Surrogate-model predictions

ML-HSE06 run on Ge (germanium), H–Na complex (H_i–Na_i) finished: Eb (neutral pair from neutral constituents, energy cost of separating the pair) = 1.36 eV
estimated HSE06 run on anatase TiO2 [I41/amd], B on Ti's site next to interstitial Fe finished: Eb (B_Ti′ + Fe_i^••• ⇌ (B_Ti–Fe_i)^••, energy cost of separating the pair) = 1.4 eV